Properties predicted by machine learning for known or invented materials (not first-principles results).

1. monoclinic Al2Sc4O9 in P21/c, interstitial O: ML-HSE06 (remark: further charges may be stable) trap level Et − Ev (+1/0) 1.01 eV
2. Sr2Au5Zn5 in Pmmm, (012) surface: ML-r2SCAN vacuum work function 3.54 eV
3. amorphous Sn56N20O8H16 (2.135 g/cc): ML-r2SCAN (remark: a learned potential made the glass) static k value 20.3
4. tetragonal GeSe2 in I-42d, Si at the Se position: ML-r2SCAN+rVV10 with HSE06 band edges (remark: further charges may be stable) trap level Et − Ev (0/-1) 1.42 eV
5. scandium diboride on top of zinc telluride (110): ML-r2SCAN with HSE06 band edges (remark: this method failed a lab check) electron Schottky barrier 0.98 eV
6. rhombohedral sodium lutetium sulfide (10-11)/orthorhombic Ag2GeS3 (100) heterointerface: ML-r2SCAN+rVV10 with HSE06 band edges valence-band offset (film minus the substrate) -0.24 eV
7. AlxGa1−xN (x = 0.875)/In0.125Al0.625Ga0.25N heterojunction on a (0001) GaN substrate: ML-HSE06+SOC (remark: this method failed a lab check) valence-band offset (first layer minus the second layer) -0.21 eV
8. amorphous Sn40S60: ML-r2SCAN+rVV10 (remark: a learned potential made the glass) modulus of elasticity in tension 27.0 GPa
9. orthorhombic RhPdSn2Eu3 in Pbcm: ML-r2SCAN shear modulus 25.7 GPa
10. tetragonal In4AgMo3PPd in P4/mmm: ML-r2SCAN plasma energy 3.62 eV
11. orthorhombic Ga17In2 in Amm2: ML-r2SCAN estimated electronic band gap 0.00 eV
12. (110)-oriented monoclinic WMnO4 surface in P21/c: ML-r2SCAN surface energy γ 0.75 J/m²
13. tetragonal Au2Pd2SnInCs4 in I4/mmm: ML-r2SCAN plasma energy 2.28 eV
14. triclinic C22H24N4O8 in P-1: ML-r2SCAN+rVV10 enthalpy of formation -0.28 eV per atom
15. MgGeP2 in I-42d, Al on Ge's site, in the growth that favours it most: ML-r2SCAN with HSE06 band edges (remark: further charges may be stable) energy of defect formation with the Fermi level at the gap centre 0.43 eV
16. orthorhombic NbMg5N5 in Pbcm, interstitial Mg diffusion, ion charge: 2, path: the easiest: ML-HSE06 on a learned potential's paths migration energy 0.73 eV